Machine-learning estimates for real and hypothetical materials (not first-principles results):

We ran ML-DFT (r2SCAN) on Mg2 Ni1 Zn2 (space group C2/c, No. 15) and found that its B0 is 74 GPa. When a Pa (110) (I4/mmm)/InAs (111)A (F-43m) stack is calculated with ML-r²SCAN+rVV10 with HSE06 band edges (remark: this method failed a lab check), the φBn is -0.2 eV. We ran ML-DFT (r2SCAN) on the (20-1) surface plane of Rh1 Sb1 Sr1 (space group P2_1/c, No. 14) and found that its surface energy γ is 0.8 J/m². When the interface between Cd (0001) and Y2SiO5 (−111) is calculated with ML-r²SCAN+rVV10 with HSE06 band edges, the φBn is 2.8 eV.